Wherever a method is named below, the value is a machine-learned estimate of what it would give, not a calculation or measurement. Some random noise has been added.

For reference, the ML-HSE06 stepwise interstitial binding energy for the Pd_i defect trapped by a dopant-vacancy complex of composition Be4V in Ge (remark: all defects neutral) is 2.5 eV.
Entry for K(110) in contact with anti-CdI2-type Ta2C(01-11) across an interface containing a sheet density of 1.1e15 O atoms per cm² (remark: not checked against measurements): ML-r2SCAN relaxed adhesion energy (work per area to split the interface, minimized over which surface keeps the impurity) = about 1.7 J/m².
Going by ML-r2SCAN, the interfacial segregation energy for the C_i defect sitting between the Sr (fcc) film and the Si(001) surface (remark: an idealized interface) should be -2.7 eV.
Within ML-HSE06, the pairing energy (isolated neutral defects minus neutral pair, positive if bound) for Au occupying one Ge site adjacent to the Ge monovacancy in rutile GeO2 comes to 1.68 eV.
Our ML-HSE06 estimate of the defect binding energy (pair and separate parts all uncharged, positive means bound) for SiGe (F-43m) with Co at a site normally held by Ge sitting right next to an empty Ge lattice site is 0.2 eV.
The pair stabilization energy (energy saved by combining two neutral defects into a neutral complex) for the nearest-neighbour pair of Ag occupying one Zn site and an extra S atom between lattice sites in zinc-blende ZnS, according to ML-HSE06, is 0.9 eV.
For the vanadium interstitial attached to a cluster of four Bi substituted next to a vacancy in Si (Fd-3m), the ML-HSE06 neutral-interstitial binding energy is about 0.32 eV.
ML-HSE06 | the 1NN complex of one Na atom adsorbed on the sheet with Te substituting for Se in monolayer WSe2 | binding energy (cost of moving the two defects far apart, all species neutral) | 0.88 eV
Modelling interstitial Co sitting between the Y5Sn3 film and the Si(001) surface (remark: an idealized interface) with ML-r2SCAN, one finds that the bulk-to-interface segregation energy is about -1.7 eV.
For a cluster of two As and one Sb substituted next to a vacancy in Si (Fd-3m), ML-HSE06 gives the total binding energy (fully separated minus clustered, neutral charge states throughout) as about 5.3 eV.
The predicted pairing energy (isolated neutral defects minus neutral pair, positive if bound) for the 1NN complex of one Ni atom adsorbed on the sheet with a single N adatom in monolayer WS2, using ML-HSE06, is about 2.4 eV.
According to ML-HSE06, the defect-pair binding energy for a pair of adjacent defects in Ge (Fd-3m) comprising B occupying one Ge site and one Ni atom in an interstitial position (remark: all defects neutral) equals about 0.9 eV.
The ML-r2SCAN+rVV10 value of the relaxed work of separation (cost per unit area of detaching the film, with the impurity on the more favourable face) for Al-ended V2AlC(0001) (211 MAX structure) coated with Co(0001), with Mn at 0.56 monolayer coverage at the boundary (remark: this method has passed no lab check, and failed one on pairs that react) is 3.5 J/m².
Q: What is the ML-HSE06 interstitial trapping energy for Li at an interstitial site attached to the vacancy-centred Sn2V cluster in germanium (remark: all defects neutral)? A: 0.87 eV.
The ML-r2SCAN number for the interface segregation energy (lowest-energy interface site minus semiconductor bulk site) of GdSi on Ge(001) with the Te_Ge substitutional defect at the interface (remark: an idealized interface) is -4.3 eV.
